* Pt(111)/La2O2S(0001): ML-r2SCAN+rVV10 (remark: this method failed a lab check) work of separation 1.44 J/m²
* PtCoO2(01-12)/RbLuO2(0001), coincidence cell 3: ML-r2SCAN+rVV10 (remark: this method failed a lab check) work of separation 0.58 J/m²
* Nb4N5(001)/InGaP2(112) [zincblende (110)]: ML-r2SCAN+rVV10 (remark: this method failed a lab check) work of separation 1.06 J/m²
* P31c Si3N4(10-10) on Fm-3m SrS(100): ML-r2SCAN+rVV10 (remark: this method failed a lab check) work of separation 1.33 J/m²
* GaSb(110)/BaO2(001): ML-r2SCAN+rVV10 (remark: this method failed a lab check) work of separation 0.38 J/m²
* Fm-3m Pd(110) on Cmcm DyCl3(001): ML-r2SCAN+rVV10 (remark: this method failed a lab check) work of separation 0.74 J/m²
* Re(0001)/BaAl2Te4(100): ML-r2SCAN+rVV10 (remark: this method failed a lab check) work of separation 1.45 J/m²
* XeIF7(112)/MgSe(100): ML-r2SCAN+rVV10 (remark: this method failed a lab check) work of separation 0.95 J/m²
* ZnSnO3(11-20)/GaAs(110): ML-r2SCAN+rVV10 (remark: this method failed a lab check) work of separation 1.37 J/m²
* Ti(0001)/Pt6Si5(001): ML-r2SCAN+rVV10 (remark: this method failed a lab check) work of separation 4.77 J/m²
* Ru(0001)/InBr(110): ML-r2SCAN+rVV10 (remark: this method failed a lab check) work of separation 1.36 J/m²
* ScAl3(111)/SiC2N4(111): ML-r2SCAN+rVV10 (remark: this method failed a lab check) work of separation 1.12 J/m²
* ZnAl2Te4(100)/CdP2(100): ML-r2SCAN+rVV10 (remark: this method failed a lab check) work of separation 0.27 J/m²
* TaAs(101)/cubic GeTe(110): ML-r2SCAN+rVV10 (remark: this method failed a lab check) work of separation 1.57 J/m²
* RbYS2(0001)/MoSe2(0001): ML-r2SCAN+rVV10 (remark: this method failed a lab check) work of separation 0.23 J/m²
* GdScO3(100)/Fe(100): ML-r2SCAN+rVV10 (remark: this method failed a lab check) work of separation 1.80 J/m²
* I4/mmm TiAl3(001) on F-43m BN(110): ML-r2SCAN+rVV10 (remark: this method failed a lab check) work of separation 2.03 J/m²
* RuAl2(001)/cubic C(100): ML-r2SCAN+rVV10 (remark: this method failed a lab check) work of separation 3.80 J/m²
* Ag2F(10-10)/MgSe(100): ML-r2SCAN+rVV10 (remark: this method failed a lab check) work of separation 1.31 J/m²
* triclinic HfZrO4(001) [baddeleyite (001)]/La2SiO5(100): ML-r2SCAN+rVV10 (remark: this method failed a lab check) work of separation 1.52 J/m²
* Nb(110)/LaGa2(10-12): ML-r2SCAN+rVV10 (remark: this method failed a lab check) work of separation 2.91 J/m²
* Fm-3m Ir(111) on P6/mmm FeSn(10-10): ML-r2SCAN+rVV10 (remark: this method failed a lab check) work of separation 3.68 J/m²
* Na(110)/CuAlS2(101): ML-r2SCAN+rVV10 (remark: this method failed a lab check) work of separation 0.92 J/m²
* Cu3Sn(100)/TbPO4(100): ML-r2SCAN+rVV10 (remark: this method failed a lab check) work of separation 0.63 J/m²
* Sb2Te(0001)/Bi2Te2S(0001): ML-r2SCAN+rVV10 (remark: this method failed a lab check) work of separation 0.32 J/m²
* ZnSiO3(110)/trigonal La2O3(0001), coincidence cell 2: ML-r2SCAN+rVV10 (remark: this method failed a lab check) work of separation 1.27 J/m²
* LaMg2(100)/YbSi2(11-21): ML-r2SCAN+rVV10 (remark: this method failed a lab check) work of separation 1.99 J/m²
* P21/c XeF3(10-1) on Pnma CaTiO3(100): ML-r2SCAN+rVV10 (remark: this method failed a lab check) work of separation 1.34 J/m²
* FeAl3Si2(001)/hexagonal GaN(11-20): ML-r2SCAN+rVV10 (remark: this method failed a lab check) work of separation 2.85 J/m²
* Ir(111)/CoSi2(110), coincidence cell 3: ML-r2SCAN+rVV10 (remark: this method failed a lab check) work of separation 4.88 J/m²
* R-3m RbHoO2(10-11) on P213 ZrOS(110): ML-r2SCAN+rVV10 (remark: this method failed a lab check) work of separation 1.22 J/m²
* P6/mmm TaB2(0001) on P-3m1 La2O3(0001), fit 2: ML-r2SCAN+rVV10 (remark: this method failed a lab check) work of separation 1.88 J/m²